ML estimates for known or invented materials (not simulated directly):

ML-r2SCAN with HSE06 band edges run on Dy2O3 (P-3m1), Pm on Dy's site, in the growth that favours it most (remark: further charges may be stable) finished: defect formation energy E^f for a mid-gap Fermi level = 0.4 eV
ML-r2SCAN with HSE06 band edges run on Cu2 Se3 Ti1 (C2/m), As-for-Se substitution, growth conditions giving the lowest defect formation energy (remark: further charges may be stable) finished: defect formation energy E^f for a mid-gap Fermi level = 0.6 eV
ML-r2SCAN with HSE06 band edges run on BeZnSi2P4 (I-4), Sm on Zn's site, in the growth that favours it most (remark: further charges may be stable) finished: defect formation energy E^f for a mid-gap Fermi level = 2.9 eV
ML-r2SCAN+rVV10 with HSE06 band edges run on LaPaS4 (R-3m), interstitial H, in the growth that favours it most (remark: further charges may be stable) finished: defect formation energy E^f for a mid-gap Fermi level = 1.0 eV